Estimates from a network trained on simulations for known or invented materials.

SrCa$_{2}$O$_{3}$ (C2/c), v$_{\mathrm{O}}$ defect, in the growth that favours it most; ML-r2SCAN with HSE06 band edges (remark: further charges may be stable); midgap formation energy: -0.3 eV
NiZn$_{7}$O$_{8}$ (R3m); ML-r2SCAN+U; predicted energy band gap: 0.9 eV
Al$_{4}$HfScGe$_{2}$ (Cm); ML-r2SCAN; plasma frequency ω$_{p}$: 4.2 eV
hexagonal WN(0001)/β-Ba$_{2}$TiO$_{4}$(10-1) interface; ML-r2SCAN+rVV10 with HSE06 band edges (remark: this method failed a lab check); electron injection barrier: 2.0 eV